Estimates from a network trained on simulations

We ran ML-r²SCAN on La4AgGa3 (P2/c, No. 13) and found that its ΔE_f is -0.5 eV atom⁻¹. We ran ML-r2SCAN+rVV10 on Mn2CoPSeF2 (Pnma, No. 62) and found that its ΔE_f is -1.5 eV atom⁻¹.